Neural-network predictions (not calculations).

compound  space group  case  method  remark  result
GaSb/Hg₀.₃₇₅Zn₀.₁₂₅Mg₀.₅S heterojunction on a (110) Cd₀.₁₂₅Mg₀.₈₇₅Se substrate  -  -  ML-HSE06 with spin–orbit coupling  -  estimated E_g(Hg₀.₃₇₅Zn₀.₁₂₅Mg₀.₅S) 1.87 eV
tetragonal Cs₂Yb₂AsP  P4mm  -  ML-r2SCAN+rVV10  -  interband ε_2 at 1 eV 4.42
monoclinic aluminum bismuth arsenide (AlBiAs₂)  C2/m  -  ML-r²SCAN  -  interband ε_2 at 3 eV 14.8
orthorhombic potassium barium lead fluoride (KBaPbF₅)  Cmc2₁  -  ML-r2SCAN+U  -  effective mass of holes in the c direction 4.1 m_0
monoclinic Cu₂ZnSiTe₂S₂  C2  phosphorus replacing silicon, growth conditions giving the lowest defect formation energy  ML-r2SCAN with HSE06 band edges  further charges may be stable  formation energy E_f of the defect with charge -1 for a Fermi level at the top of the valence band 3.26 eV
Na2Ge7MoSe17  R3m  Ge vacancy, in the growth that favours it most  ML-r2SCAN+rVV10 with HSE06 band edges  further charges may be stable  formation energy E_f of the defect with charge +1 for a Fermi level at the top of the valence band 1.19 eV
orthorhombic intermetallic Ti₆Rh₅Ag  Cmmm  -  ML-r²SCAN  -  cohesive energy E_c including the spin-orbit interaction 5.41 eV per atom
trigonal silver aluminum chromium oxide (AgAlCr₂O₈)  P3̄m1  -  ML-HSE  -  sub-bandgap reflectance 0.102
Er2Mg6Al2In3  Cccm  -  ML-r²SCAN  -  unscreened Drude plasma energy 3.52 eV
cubic intermetallic TaNbPtCu  F4̄3m  -  ML-r²SCAN  -  energy of formation including the spin-orbit interaction -0.27 eV per atom
triclinic Rb₃Y₃Tl₂Ge₂Cl₁₈  P1  -  ML-r2SCAN+rVV10  -  energy separation to the next conduction band 0.11 eV
orthorhombic intermetallic V₆Mo₅In  Immm  -  ML-r²SCAN  -  Young's modulus 200 GPa
orthorhombic ScGe₂(010) on a cubic ScSb(100) substrate  -  -  ML-r2SCAN+rVV10  -  shortest film–substrate distance 2.77 Å
triclinic Al₃Zn₃GaNi₄Os  P1  -  ML-r²SCAN  -  molecular-field ordering temperature 58 K
orthorhombic calcium lead fluoride (Ca₃PbF₂)  Cmcm  -  ML-r²SCAN  -  electron effective mass m_n* (density of states) 0.60 m_0
orthorhombic intermetallic ZrIrIn₄  Cmcm  -  ML-r²SCAN  -  real part ε_1 of the complex permittivity for 633 nm light 2.5